Estimates, from a fitted model

For each compound: ML-estimated thermal conductivity [W/mK]; ML-estimated highest phonon frequency [wavenumbers]
Na2Ca2O3: 5.3, 476
NiZnPdO4: 5.1, 624
As6Na4Pt2S13: 1.29, 386
Fe0.7Sb1.3O4: 12.5, 760
NbSnPt: 5.2, 211
GdK3Sr3Cu5: 20.5, 211
ErP2Ru2: 21.3, 458
LiTl3Cl10: 0.54, 392
Yb1.7Sc0.3Si2O7: 4.00, 1042
Tb6Ta6Bi2O27: 1.52, 826
Tm2ZrS5: 1.55, 381
Cs4NaHg6I16Br: 0.216, 205
CoInN2: 26.9, 710
FeCoO2: 7.6, 549
Ia-3d Bi3Co5O12: 4.07, 742
HfNiPb: 5.8, 195
GeAsO3: 4.92, 862
LaSiIO3: 2.88, 1031
SrSiS3: 1.22, 600
InCoO3: 8.6, 655
Si0.3C0.7: 227, 1146
ZrIrAs: 5.4, 254
KScMo2O8: 2.77, 963
Hf3Ni3P4: 6.2, 425